Neural-network predictions (not simulated directly).

formula	space group	theory	compression modulus [GPa]
ZrCuSb2	#129	ML-r2SCAN meta-GGA	96